Estimates for ideal, clean interfaces

- TiW (111) [Fd-3m] [bcc (111)]/TmTl (100) [Pm-3m] junction: ML-r²SCAN+rVV10 work of separation 3.54 J/m²
- RbCaF3 (110) [Pm-3m]/CaZrO3 (100) [Pnma] junction: ML-r²SCAN+rVV10 work of separation 1.18 J/m²
- MoO3 (100) [Pnma]/LiF (100) [Fm-3m] junction: ML-r²SCAN+rVV10 work of separation 0.15 J/m²
- Be(0001) on SiO2(100) (rutile structure): ML-r²SCAN+rVV10 (remark: this method failed a lab check: a work of adhesion's change between two substrates) work of separation 0.15 J/m²
- Pd4Se (100) [P-42_1c]/Ir2Si (010) [Pnma] junction: ML-r²SCAN+rVV10 work of separation 3.76 J/m²
- InGaAs2 (100) [P-4m2] [zincblende (110)]/LaSF (001) [P4/nmm] junction: ML-r²SCAN+rVV10 work of separation 0.66 J/m²
- Nb (110) [Im-3m]/Nb5Se4 (100) [I4/m] junction: ML-r²SCAN+rVV10 work of separation 1.91 J/m²
- K (110) [Im-3m]/LuS (100) [Fm-3m] junction: ML-r²SCAN+rVV10 work of separation 0.35 J/m²
- Cr (110) [Im-3m]/LaAlO3 (11-20) [R-3c] junction: ML-r²SCAN+rVV10 (remark: this method failed a lab check: work of separation) work of separation 1.95 J/m²
- PbTiO3 (100) [P4mm]/ZnS (110) [F-43m] junction: ML-r²SCAN+rVV10 work of separation 0.72 J/m²
- Ni (001)/MoB (110) interface: ML-r²SCAN+rVV10 (remark: this method has passed no lab check, and failed one on pairs that react) work of separation 4.26 J/m²
- Ag2SiS3 (001) [P2_1/c]/TeO2 (101) [P4_12_12] junction: ML-r²SCAN+rVV10 work of separation 0.45 J/m²
- CoSi2 (111) [Fm-3m]/Rb2PbCl6 (111) [Fm-3m] junction: ML-r²SCAN+rVV10 (remark: this method failed a lab check: work of separation) work of separation 1.27 J/m²
- GeS (001) [Pnma]/RbTbSe2 (0001) [R-3m] junction: ML-r²SCAN+rVV10 work of separation 0.29 J/m²
- Ag3Sn (100) [Pmmn]/BN (0001) [P6_3/mmc] junction: ML-r²SCAN+rVV10 (remark: this method failed a lab check: work of separation) work of separation 0.42 J/m²
- LuRh2 (100) [Fd-3m]/ScPt3 (110) [Pm-3m] junction: ML-r²SCAN+rVV10 work of separation 4.37 J/m²
- Ag2O (110) [Pn-3m]/AlP (110) [F-43m] junction: ML-r²SCAN+rVV10 work of separation 2.29 J/m²
- W (100) [Pm-3n]/Ru4Si3 (001) [Pnma] junction: ML-r²SCAN+rVV10 work of separation 5.22 J/m²
- Ho (10-10) [P6_3/mmc]/LuNbO4 (010) [C2/c] junction: ML-r²SCAN+rVV10 (remark: this method failed a lab check: work of separation) work of separation 1.63 J/m²
- GeAsSe (001) [Pnna]/AgYTe2 (001) [P-42_1m] junction: ML-r²SCAN+rVV10 work of separation 0.31 J/m²
- I4/mmm Rb2HgO2(001) on Pbam PbZrO3(100): ML-r²SCAN+rVV10 work of separation 0.82 J/m²
- Ag (110) [Fm-3m]/ZrRu (110) [Pm-3m] junction: ML-r²SCAN+rVV10 work of separation 2.77 J/m²
- Hf3Si2 (110) [P4/mbm]/TiO (201) [C2/m] junction: ML-r²SCAN+rVV10 work of separation 3.19 J/m²
- BaNb7O9 (001) [P4/mmm]/Mo5Si3 (100) [I4/mcm] junction: ML-r²SCAN+rVV10 work of separation 2.14 J/m²
- Pm-3m TiRe(100) on P4/mbm Nb3B2(110): ML-r²SCAN+rVV10 work of separation 5.43 J/m²
- PbTi3O7 (100) [P2_1/m]/HfSe3 (001) [P2_1/m] junction: ML-r²SCAN+rVV10 work of separation 0.3 J/m²
- P4/nmm CuMnAs(001) on I4/mmm Ba2SnO4(001): ML-r²SCAN+rVV10 (remark: this method failed a lab check: work of separation) work of separation 0.91 J/m²
- LiGa (111) [Fd-3m]/Cu2ZnGeS4 (001) [I-42m] junction: ML-r²SCAN+rVV10 (remark: this method failed a lab check: work of separation) work of separation 1.16 J/m²
- ErMg (100) [Pm-3m]/Hf5Ge3 (10-10) [P6_3/mcm] junction: ML-r²SCAN+rVV10 work of separation 2.93 J/m²
- LaNi2 (100) [Fd-3m]/SrGd2O4 (001) [Pnma] junction: ML-r²SCAN+rVV10 (remark: this method failed a lab check: work of separation) work of separation 1.36 J/m²
- Pt2Si3 (0001) [P6_3/mmc]/Nb3Sn (111) [Pm-3n] junction: ML-r²SCAN+rVV10 work of separation 4.46 J/m²
- InS (101) [Pnnm]/Th3N4 (01-15) [R-3m] junction: ML-r²SCAN+rVV10 work of separation 0.86 J/m²